{"formula": "NiB2RhW(112)", "sg": "I4/mmm, #139", "xc": "ML-RPBE", "adsorption energy of CO by RPBE [eV]": -1.58}
{"formula": "SrMg2Ni9(02-21)", "sg": "R-3m, #166", "xc": "ML-RPBE", "adsorption energy of O by RPBE [eV]": -0.98}
{"formula": "YHfTi8N10(110)", "sg": "Imma, #74", "xc": "ML-r²SCAN", "adsorption energy of H by r2SCAN [eV]": -0.33}
{"formula": "Ni2FeO4(310)", "sg": "Fd-3m, #227", "xc": "ML-r²SCAN", "adsorption energy of H by r2SCAN [eV]": -1.44}
{"formula": "La3ZnAl2(111)", "sg": "P4/mmm, #123", "xc": "an ML model of the study of adsorption in HSE06 (starting from r2SCAN's structures)", "adsorption energy of F by HSE06 [eV]": -2.57}
{"formula": "Cu9Ga2Ge(210)", "sg": "P4/mmm, #123", "xc": "ML-RPBE", "adsorption energy of CO by RPBE [eV]": -0.54}
{"formula": "Ca2InNbO6", "sg": "P21/c", "case": "(10-1) surface", "xc": "an ML model of the study of adsorption in HSE06+D4 (starting from r2SCAN's structures)", "adsorption energy of H by HSE06+D4 [eV]": -0.49}
{"formula": "NaInTe2", "sg": "I-42d", "case": "(110) surface", "xc": "ML-r²SCAN", "adsorption energy of OH by r2SCAN [eV]": 0.56}
{"formula": "ScNi3Au2", "sg": "P-3m1", "case": "(01-12) surface", "xc": "an ML model of the study of adsorption in HSE06+D4 (starting from r2SCAN's structures)", "adsorption energy of H by HSE06+D4 [eV]": -0.88}
{"formula": "Ru2TiIn(110)", "sg": "Fm-3m, #225", "xc": "an ML model of the study of adsorption in HSE06+D4 (starting from r2SCAN's structures)", "adsorption energy of H by HSE06+D4 [eV]": -1.21}
{"formula": "Pd8Ge2P(001)", "sg": "C2/m, #12", "xc": "ML-BEEF-vdW, on RPBE's structures", "adsorption energy of Cl by BEEF-vdW [eV]": -0.80}
{"formula": "GaRh(110)", "sg": "Pm-3m, #221", "xc": "ML-r²SCAN", "adsorption energy of H by r2SCAN [eV]": -0.28}
{"formula": "CsRbNaBi(11-20)", "sg": "P-3m1, #164", "xc": "an ML model of the study of adsorption in HSE06 (starting from r2SCAN's structures)", "adsorption energy of O by HSE06 [eV]": 0.24}
{"formula": "B6Se(01-12)", "sg": "R-3m, #166", "xc": "an ML model of the study of adsorption in HSE06 (starting from r2SCAN's structures)", "adsorption energy of O by HSE06 [eV]": 0.33}
{"formula": "Sc5NS4(132)", "sg": "Immm, #71", "xc": "ML-BEEF-vdW, on RPBE's structures", "adsorption energy of OH by BEEF-vdW [eV]": -1.62}
{"formula": "NaMgNiCr2VO8(001)", "sg": "C2/m, #12", "xc": "an ML model of the study of adsorption in HSE06+D4 (starting from r2SCAN's structures)", "adsorption energy of O by HSE06+D4 [eV]": 2.42}
{"formula": "BaRa2Co6O12", "sg": "C2/m", "case": "(010) surface", "xc": "an ML model of the study of adsorption in HSE06 (starting from r2SCAN's structures)", "adsorption energy of H by HSE06 [eV]": -1.48}
{"formula": "L12 Fe3Ge(111)", "xc": "ML-r²SCAN", "adsorption energy of O by r2SCAN [eV]": -0.53}
{"formula": "NiPtZn(100)", "sg": "Cm, #8", "xc": "ML-RPBE", "adsorption energy of C by RPBE [eV]": 2.86}
{"formula": "CaZr4Al2C3", "sg": "P-3m1", "case": "(001) surface", "xc": "an ML model of the study of adsorption in HSE06 (starting from r2SCAN's structures)", "adsorption energy of H by HSE06 [eV]": -0.63}
{"formula": "NbGe2", "sg": "P63/mmc", "case": "(11-20) surface", "xc": "ML-RPBE", "adsorption energy of S by RPBE [eV]": -1.47}
{"formula": "TlSi4C4N(010)", "sg": "Pmn21, #31", "xc": "an ML model of the study of adsorption in HSE06+D4 (starting from r2SCAN's structures)", "adsorption energy of S by HSE06+D4 [eV]": 0.18}
{"formula": "Ni3Pt4Zn", "sg": "I4/mmm", "case": "(110) surface", "xc": "ML-r²SCAN", "adsorption energy of H2O by r2SCAN [eV]": -0.57}
{"formula": "GdAl3PdO8(110)", "sg": "Fd-3m, #227", "xc": "ML-RPBE", "adsorption energy of N by RPBE [eV]": 1.54}
{"formula": "Pd5Pb3(100)", "sg": "Cmcm, #63", "xc": "ML-RPBE", "adsorption energy of H by RPBE [eV]": -0.09}
{"formula": "CaAg11Al(111)", "sg": "C2/m, #12", "xc": "ML-RPBE", "adsorption energy of N by RPBE [eV]": 0.59}
{"formula": "CeCo2Bi2(103)", "sg": "I4/mmm, #139", "xc": "ML-RPBE", "adsorption energy of H by RPBE [eV]": -0.01}
{"formula": "YZn(110)", "sg": "Pm-3m, #221", "xc": "ML-RPBE", "adsorption energy of H by RPBE [eV]": -0.65}
{"formula": "NbIr6Zn5", "sg": "Immm", "case": "(110) surface", "xc": "ML-BEEF-vdW, on RPBE's structures", "adsorption energy of O by BEEF-vdW [eV]": 0.17}
{"formula": "BaIn2Te2Se2", "sg": "F222", "case": "(012) surface", "xc": "ML-r²SCAN", "adsorption energy of OOH by r2SCAN [eV]": 3.53}
{"formula": "Sr2Pt10H(010)", "sg": "Cmm2, #35", "xc": "an ML model of the study of adsorption in HSE06 (starting from r2SCAN's structures)", "adsorption energy of S by HSE06 [eV]": -2.19}
{"formula": "Ba2SrPd9(01-12)", "sg": "R-3m, #166", "xc": "ML-RPBE", "adsorption energy of CH3 by RPBE [eV]": 0.72}